Properties predicted by machine learning for known or invented materials (not first-principles results):

We ran ML-r²SCAN on PtC [P-6m2] and found that its mean linear thermal expansion at 300 K is 7.5 ppm/K.
We ran ML-r2SCAN, quasi-harmonic to first order on Ag3Mg2Sb3Sr [F-43m] and found that its mean linear thermal expansion at 300 K by r2SCAN is 19.8 10⁻⁶/K.
When Al3B [P-6m2] is calculated with ML-r2SCAN, quasi-harmonic to first order, the mean linear thermal expansion at 300 K by r2SCAN is 14.6 10⁻⁶/K.
We ran ML-r2SCAN+U on CuFeNa2O4 [P2/m] and found that its mean linear thermal expansion at 300 K is 13.0 ppm/K.
When FePZr [Pnma] is calculated with ML-r²SCAN, the mean linear thermal expansion at 300 K is 9.1 ppm/K.
We ran ML-r²SCAN on Sc5B4N2H2 [R3m] and found that its mean linear thermal expansion at 300 K is 7.7 ppm/K.
We ran ML-r2SCAN, quasi-harmonic to first order on triniobium aluminide [Pm-3n] and found that its mean linear thermal expansion at 300 K by r2SCAN is 7.3 10⁻⁶/K.
We ran ML-r²SCAN on CCoPr2 [Immm] and found that its mean linear thermal expansion at 300 K is 7.5 ppm/K.
When Sm2Sn2O7 [P-3] is calculated with ML-r²SCAN, the mean linear thermal expansion at 300 K is 7.6 ppm/K.
We ran ML-r²SCAN on boron phosphide [F-43m] and found that its mean linear thermal expansion at 300 K is 3.1 ppm/K.
We ran ML-r²SCAN on SrZnIn [P63/mmc] and found that its mean linear thermal expansion at 300 K is 18.9 ppm/K.
When KLaO2 [R-3m] is calculated with ML-r2SCAN, quasi-harmonic to first order, the mean linear thermal expansion at 300 K by r2SCAN is 14.9 10⁻⁶/K.
We ran ML-r²SCAN on Ge7Pt3 [Im-3m] and found that its mean linear thermal expansion at 300 K is 13.5 ppm/K.
When B3 strontium selenide is calculated with ML-r²SCAN, the mean linear thermal expansion at 300 K is 5.1 ppm/K.
When BaFrO3 [R-3m] is calculated with ML-r2SCAN, quasi-harmonic to first order, the mean linear thermal expansion at 300 K by r2SCAN is 22.8 10⁻⁶/K.
When CrFe [P4/mmm] is calculated with ML-r2SCAN, quasi-harmonic to first order, the mean linear thermal expansion at 300 K by r2SCAN is 12.3 10⁻⁶/K.